Estimated by a model fitted to DFT

compound & case & theory & neutral binding energy [eV] \\
\hline
zinc-blende InP & Li interstitial adjacent to interstitial Fe & ML-HSE06 & 0.17 \\